Estimates for ideal, clean interfaces

Calculations on Cmcm ZrSi2(010) on Pmc21 AlGaN2(010) [wurtzite (10-10)] with estimated r2SCAN+rVV10 (remark: this method failed a lab check: work of separation) yield an ideal work of separation of 2.65 J/m^2.

Calculations on InSe(0001) (P6<sub>3</sub>/mmc) covered by tetragonal TaNi<sub>2</sub>(110) with estimated r2SCAN+rVV10 (remark: this method failed a lab check: work of separation) yield an ideal work of separation of 1.18 J/m^2.

With estimated r2SCAN+rVV10, we obtain for hexagonal Tm(10-10) covered by orthorhombic Ag<sub>3</sub>Sn(100) an ideal work of separation of 2.5 J/m^2.

Calculations on orthorhombic LaOS(111) covered by cubic Au(100) with estimated r2SCAN+rVV10 (remark: this method failed a lab check: work of separation) yield an ideal work of separation of 0.86 J/m^2.

With estimated r2SCAN+rVV10, we obtain for tetragonal La<sub>2</sub>O<sub>2</sub>Te(101) covered by tetragonal CuInSe<sub>2</sub>(110) an ideal work of separation of 0.47 J/m^2.

With estimated r2SCAN+rVV10, we obtain for cubic ZnTe(110) covered by cubic Pd<sub>16</sub>S<sub>7</sub>(110) (remark: this method failed a lab check: work of separation) an ideal work of separation of 1.28 J/m^2.

With estimated r2SCAN+rVV10, we obtain for orthorhombic BiVO<sub>4</sub>(010) covered by hexagonal TiB<sub>2</sub>(0001) (remark: this method failed a lab check: work of separation) an ideal work of separation of 3.83 J/m^2.

With estimated r2SCAN+rVV10, we obtain for Na(110) on Ga2O3(11−20) (corundum structure) (remark: this method failed a lab check: a work of adhesion's change between two substrates) an ideal work of separation of 1.3 J/m^2.

Calculations on hexagonal SrIn<sub>2</sub>P<sub>2</sub>(10-10) covered by cubic Ti<sub>3</sub>AlC(110) with estimated r2SCAN+rVV10 (remark: this method failed a lab check: work of separation) yield an ideal work of separation of 1.86 J/m^2.

With estimated r2SCAN+rVV10, we obtain for cubic NdHg(110) covered by hexagonal Cd(0001) an ideal work of separation of 1.52 J/m^2.

Calculations on orthorhombic BaPd(010) covered by hexagonal CoSn(0001) with estimated r2SCAN+rVV10 yield an ideal work of separation of 1.71 J/m^2.

With estimated r2SCAN+rVV10, we obtain for P21/m MoTe2(001) on R-3m MoB2(01-12) an ideal work of separation of 1.27 J/m^2.

Calculations on orthorhombic LaRh(111) covered by hexagonal MoP(10-10) with estimated r2SCAN+rVV10 yield an ideal work of separation of 2.76 J/m^2.

Calculations on Pmc21 ScAlN2(010) [wurtzite (10-10)] on Fm-3m PbF2(110) with estimated r2SCAN+rVV10 yield an ideal work of separation of 1.66 J/m^2.

Calculations on cubic CdS(100) covered by cubic VIr<sub>3</sub>(100) with estimated r2SCAN+rVV10 (remark: this method failed a lab check: work of separation) yield an ideal work of separation of 3.07 J/m^2.

Calculations on tetragonal ScVO<sub>4</sub>(100) covered by tetragonal HfGeO<sub>4</sub>(112) with estimated r2SCAN+rVV10 yield an ideal work of separation of 1.75 J/m^2.